Machine-learning estimates, not calculations

wurtzite BeO [P63mc], Re substituting for Be and I substituting for O on neighbouring sites by ML-HSE06 (remark: shallow levels aren't counted) → transition level for +1/0 relative to the VBM 6.29 eV
m-HfO2, Cu_Hf-Sc_Hf complex by ML-estimated HSE06 (remark: shallow levels aren't counted) → E_C − ε(+1/0) 5.16 eV
zinc-blende ZnS, Ge occupying one Zn site directly beside one Al atom in place of a host Zn atom by surrogate HSE06 (remark: shallow levels aren't counted) → +3/+1 transition level relative to the CBM (downward) 2.09 eV
wurtzite AlN, one B atom in place of a host Al atom and substitutional Fe on the Al site on neighbouring sites by surrogate HSE06 → energy gain upon B_Al(+1) + Fe_Al(0) → B_Al–Fe_Al(+1) 0.32 eV
zinc-blende AlAs, Li occupying one Al site immediately neighbouring the H interstitial by estimated HSE06 → fixed-charge binding energy for Li_Al(-2) + H_i(+1) → Li_Al–H_i(-1) 1.47 eV
bixbyite In2O3, substitutional selenium on the oxygen sublattice paired with a silicon atom occupying an indium site by ML-predicted HSE06 → binding energy when E_F lies at the host's own trapped hole's level -0.1 eV
MgO [#225], vanadium interstitial next to nitrogen at the oxygen position by ML-predicted HSE06 (remark: shallow levels aren't counted) → transition level ε(0/-) measured down from the CBM 0.32 eV
cubic yttrium(III) oxide [Ia-3, No. 206], N incorporated on the O sublattice next to vanadium in an interstitial position by surrogate hybrid DFT (HSE06) (remark: shallow levels aren't counted) → transition level ε(+7/+5) measured from the VBM 0.56 eV